Estimated by a model fitted to DFT

monoclinic hafnium(IV) oxide, Be–Li defect pair (Be$_\text{Hf}$–Li$_\text{Hf}$) by ML-predicted HSE06 -> binding energy of the complex (Be$_\text{Hf}^{+}$ + Li$_\text{Hf}^{0}$ → (Be$_\text{Hf}$-Li$_\text{Hf}$)$^{+}$, positive means attraction) 1.51 eV
bixbyite diindium trioxide, Be–Ga defect pair (Be$_\text{In}$–Ga$_\text{O}$) by ML-estimated HSE06 -> binding energy of the complex (Be$_\text{In}^{-}$ + Ga$_\text{O}^{+}$ → (Be$_\text{In}$-Ga$_\text{O}$)$^{0}$, positive means attraction) 2.01 eV
monoclinic ZrO2 [P21/c], Mo on Zr's site next to Sn on Zr's site by ML-predicted HSE06 -> binding energy of the complex (E$_{F}$ = E$_{v}$ + E$_{g}$/2, positive means attraction) 0.22 eV
wurtzite GaN [P63mc], As on Ga's site next to C on Ga's site by surrogate HSE06 (remark: shallow levels aren't counted) -> charge-state transition level (3+/+) referenced to the VBM 1.79 eV
wurtzite aluminium nitride [No. 186], Lu–S defect pair (Lu$_\text{Al}$–S$_\text{N}$) by ML-HSE06 (remark: shallow levels aren't counted) -> charge-state transition level (+/0) referenced to the VBM 5 eV
CuAu-type In$_{0.5}$Ga$_{0.5}$As, Ta–Zn defect pair (Ta$_\text{In}$–Zn$_\text{In}$), an ordered alloy by ML-HSE06 -> binding energy of the complex (Ta$_\text{In}^{+}$ + Zn$_\text{In}^{-}$ → (Ta$_\text{In}$-Zn$_\text{In}$)$^{0}$, positive means attraction) 0.29 eV
4H-carborundum, Al–F defect pair (Al$_\text{Si}$–F$_\text{i}$) by surrogate HSE06 (remark: shallow levels aren't counted) -> charge-state transition level (0/2−) referenced to the VBM 1.59 eV
bixbyite yttrium sesquioxide [No. 206], Co hopping between interstitial positions, net charge 0 by ML-estimated r2SCAN -> migration barrier 0.86 eV
fluorite-type calcium difluoride [No. 225], Au hopping between interstitial positions, singly negative by ML-r2SCAN -> migration barrier 0.98 eV
rock-salt magnesium monoxide [No. 225], Fe hopping between interstitial positions, triply positive by ML-predicted HSE06 -> migration barrier 0.98 eV
alpha-quartz germanium(IV) oxide [No. 152], Y–K defect pair (Y$_\text{Ge}$–K$_\text{i}$) by ML-estimated HSE06 -> binding energy of the complex (Y$_\text{Ge}^{-}$ + K$_\text{i}^{-}$ → (Y$_\text{Ge}$-K$_\text{i}$)$^{2-}$, positive means attraction) 0.05 eV
HfZrO4 [Pc], Si on Zr's site next to interstitial Co, an ordered alloy by ML-HSE06 (remark: shallow levels aren't counted) -> charge-state transition level (3+/2+) referenced to the VBM 1.72 eV
zinc-blende gallium monoarsenide [No. 216], Ti–Cu defect pair (Ti$_\text{Ga}$–Cu$_\text{i}$) by ML-predicted HSE06 -> binding energy of the complex (Ti$_\text{Ga}^{0}$ + Cu$_\text{i}^{+}$ → (Ti$_\text{Ga}$-Cu$_\text{i}$)$^{+}$, positive means attraction) 0.23 eV
beta-gallium sesquioxide [No. 12], O–F defect pair (O$_\text{Ga}$–F$_\text{i}$) by ML-predicted HSE06 -> binding energy of the complex (O$_\text{Ga}^{+}$ + F$_\text{i}^{-}$ → (O$_\text{Ga}$-F$_\text{i}$)$^{0}$, positive means attraction) 1.88 eV
diamond cubic Si [Fd-3m], interstitial H next to interstitial vanadium (V, which isn't a vacancy) by surrogate HSE06 (remark: shallow levels aren't counted) -> donor ionization energy (+/0) 0.49 eV
wurtzite zinc monoxide [No. 186], Zr–H defect pair (Zr$_\text{Zn}$–H$_\text{i}$) by ML-HSE06 (remark: shallow levels aren't counted) -> charge-state transition level (3+/+) under the CBM 0.27 eV